| Crystal | Space group | System | Method | Remark | Result |
|---|---|---|---|---|---|
| BaLu2O4 | #62 | potassium at the barium position, in the growth limit that most favours this defect | ML-r²SCAN with HSE06 band edges | further charges may be stable | energy of defect formation with the Fermi level at the gap centre -0.73 eV |
| Pb(111)/ScPO4(100) | - | - | ML-r²SCAN+rVV10 | this method failed a lab check | separation work 0.36 J/m² |
| Ta2Mo3O14 | #166 | - | ML-hybrid DFT (HSE06) | - | estimated energy band gap 3.93 eV |
| amorphous Sb38Si25S37 | - | - | an ML model of a learned potential | - | mass per unit volume 3.53 g/cm3 |
| La6FeO6N3 | Cmcm | - | ML-hybrid DFT (HSE06) | - | ε∞ 5.39 |
| CaMg5Bi4 | #164 | bismuth vacancy defect | ML-hybrid DFT (HSE06) | further charges may be stable | (0/1-) defect level above the top of the valence band 0.61 eV |
| BiInSe3 | #160 | lead at the bismuth position, in the growth limit that most favours this defect | ML-r²SCAN+rVV10 with HSE06 band edges | further charges may be stable | energy of defect formation with the Fermi level at the gap centre 0.03 eV |
| amorphous ZrO2 with an Ir3Bi metal gate | - | - | ML-DFT (r2SCAN) | a learned potential made the glass | unrelaxed work of separation 0.30 J/m² |
| NiS3O9 | #9 | - | ML-hybrid DFT (HSE06) | - | estimated energy band gap 4.34 eV |
| CsPb30S30Br | #148 | - | ML-HSEsol | - | estimated energy band gap 1.28 eV |
| double-layer CdBr4N2H4Cl2 | - | - | ML-r²SCAN+rVV10 | this method failed a lab check | work of adhesion (Wad) 0.266 J/m² |
| Y2Ti3O9 | #8 | - | ML-DFT (r2SCAN) | - | E_form -3.54 eV atom⁻¹ |
| La2Bi2WO8F2 | #12 | - | ML-DFT (r2SCAN) | without LO-TO splitting | ω_max(Γ) 863 cm^-1 |
| amorphous Al76Ti10W7Mg7 oxide | - | - | ML-r²SCAN+rVV10 | a learned potential made the glass | ΔEf -3.11 eV atom⁻¹ |
| Ga2SnTe | I-42d | - | ML-QSGW | - | estimated energy band gap 0.83 eV |
| BaTeO3 (barium tellurite) | #160 | - | ML-r²SCAN+U+rVV10 | - | estimated energy band gap 2.50 eV |
| LiPF | P-1 | - | ML-DFT (r2SCAN) | without LO-TO splitting | ω_max(Γ) 584 cm^-1 |
| Hf15RuGe16 | #8 | - | ML-DFT (r2SCAN) | without LO-TO splitting | ω_max(Γ) 253 cm^-1 |
| tetragonal CdZnTe2(100) [zincblende (110)]/orthorhombic perovskite NaMgF3(010) heterointerface, lattice match 2 | - | - | ML-r²SCAN+rVV10 with HSE06 band edges | - | valence band offset of CdZnTe2 with respect to NaMgF3 4.99 eV |
| amorphous Hf46La45Si9 oxynitride with 18% N | - | - | ML-r²SCAN+rVV10 | a learned potential made the glass | ΔEf -3.31 eV atom⁻¹ |
| HgMnGa4S8(102) | #81 | from the bulk band edges | ML-DFT (r2SCAN) | - | ionization energy 6.58 eV |
| AgP3O8 | #12 | - | ML-hybrid DFT (HSE06) | - | ε∞ 2.58 |
| monazite NdPO4(001)/kesterite Cu2ZnSnS4(001) heterointerface | - | - | ML-r²SCAN+rVV10 with HSE06 band edges | 4f levels left out | valence band offset of NdPO4 with respect to Cu2ZnSnS4 -3.48 eV |
| SrLaSiAg2 | #8 | - | ML-DFT (r2SCAN) | - | plasma frequency 2.28 eV |
| monoclinic As2Te3(001)/rhombohedral Al2O3(0001) interface, lattice match 2 | - | - | ML-r²SCAN+rVV10 | this method failed a lab check | ideal work of separation (W_sep) 0.51 J/m² |
| NbCrN on ZnTe(001) | - | - | ML-r²SCAN with HSE06 band edges | this method failed a lab check | electron Schottky barrier 1.16 eV |
| tetragonal ZnF2(100)/C-type Pr2O3(110) interface | - | - | ML-r²SCAN+rVV10 | this method failed a lab check | ideal work of separation (W_sep) 1.27 J/m² |
| Ra3Sr2Hg3GeSe7 | #2 | - | ML-hybrid DFT (HSE06) | without LO-TO splitting | ω_max(Γ) 223 cm^-1 |
| Cu2Al2Te3S | #5 | - | ML-r²SCAN and r²SCAN+rVV10 | - | low-frequency dielectric constant 9.8 |
| Cmcm Sr2Ta2O7(010) on I-42d AgAlS2(101) | - | - | ML-r²SCAN+rVV10 with HSE06 band edges | - | valence band offset of Sr2Ta2O7 with respect to AgAlS2 -2.07 eV |
| La6UO12(21-34) | #148 | from the bulk band edges | ML-hybrid DFT (HSE06) | - | ionization energy 5.57 eV |
| Ac2GeO5 | #62 | - | ML-DFT (r2SCAN) | - | lattice contribution to the thermal conductivity at room temperature (directional average, single isotope per element, r2SCAN + BTE) 2.72 W m-1 K-1 |